# ML estimates for possibly hypothetical materials (not simulated directly)

P3 Sb1 Sn2 Sr2(110) surface (#17) / ML-DFT-r2SCAN / E<sub>vac</sub> − E<sub>VBM</sub> 4.20 eV
Cd2 H12 Mg1 Rb2 Si2(01-18) surface (#166) / ML-DFT-r2SCAN / E<sub>vac</sub> − E<sub>VBM</sub> 5.14 eV
AsSiN (Pca21), (010) surface / ML-DFT-r2SCAN / E<sub>vac</sub> − E<sub>VBM</sub> 5.48 eV
Na5 O17 P1 Si2 Sr2 Ti2(21-1) surface (#2) / ML-DFT-r2SCAN / E<sub>vac</sub> − E<sub>VBM</sub> 5.33 eV
Ca1 N5 Sr1 Ta1 W1(131) surface (#36) / ML-DFT-r2SCAN / E<sub>vac</sub> − E<sub>VBM</sub> 4.25 eV
B2 O5 Sn1(100) surface (#14) / ML-DFT-r2SCAN / E<sub>vac</sub> − E<sub>VBM</sub> 8.00 eV
Bi5 Cs1 Se8(20-1) surface (#12) / ML-DFT-r2SCAN / E<sub>vac</sub> − E<sub>VBM</sub> 4.55 eV
Cu1 S7 Sc3 Si1(10-10) surface (#173) / ML-DFT-r2SCAN / E<sub>vac</sub> − E<sub>VBM</sub> 5.95 eV
Li3NbO4 (P2/c), (100) surface / ML-DFT-r2SCAN / E<sub>vac</sub> − E<sub>VBM</sub> 5.99 eV
Co3VO6 (Pna21), (010) surface / ML-r2SCAN+U / E<sub>vac</sub> − E<sub>VBM</sub> 6.13 eV
Hg3 Ir4 S6 Te14 Zn9(011) surface (#7) / ML-r2SCAN+rVV10 / E<sub>vac</sub> − E<sub>VBM</sub> 5.13 eV
Ag1 F6 Ga1 K2(211) surface (#225) / ML-DFT-r2SCAN / E<sub>vac</sub> − E<sub>VBM</sub> 5.88 eV
Ba2YPuO6 (C2/m), (110) surface / ML-DFT-r2SCAN / E<sub>vac</sub> − E<sub>VBM</sub> 3.16 eV
Fe7 Gd8 Mn1 O24(201) surface (#2) / ML-DFT-r2SCAN / E<sub>vac</sub> − E<sub>VBM</sub> 5.03 eV
Li6 O4(0001) surface (#164) / ML-DFT-r2SCAN / E<sub>vac</sub> − E<sub>VBM</sub> 3.46 eV
Cd2 O4 Sn1(120) surface (#62) / ML-DFT-r2SCAN / E<sub>vac</sub> − E<sub>VBM</sub> 6.29 eV